tetragonal Pt2 Sc1 Si1 Sr1 in I-4m2 by ML-r²SCAN (remark: probably metallic, and in good metals electrons carry most of the heat) → κ_min 0.594 W/m-K
hexagonal C2 S1 Sn1 U4 in P-6m2 by ML-r²SCAN (remark: probably metallic, and in good metals electrons carry most of the heat) → κ_min 0.662 W/m-K
tetragonal Al1 Ga1 Ta1 Zr1 in P4mm by ML-r²SCAN (remark: probably metallic, and in good metals electrons carry most of the heat) → κ_min 0.84 W/m-K
trigonal Ga1 Ir1 O6 Sc1 in P-31c by ML-r²SCAN → κ_min 1.54 W/m-K
cubic Al2 Rh1 in Fm-3m by ML-r²SCAN (remark: probably metallic, and in good metals electrons carry most of the heat) → κ_min 0.98 W/m-K
rhombohedral Cr3 Mo9 O4 Se32 in R3m by ML-r2SCAN+rVV10 → κ_min 0.479 W/m-K
TaZn3GaNi in C2/m by ML-r²SCAN (remark: probably metallic, and in good metals electrons carry most of the heat) → κ_min 0.93 W/m-K
rhombohedral Ag2 Ba6 Ca6 Ni3 Sr7 in R3 by ML-r²SCAN (remark: probably metallic, and in good metals electrons carry most of the heat) → κ_min 0.253 W/m-K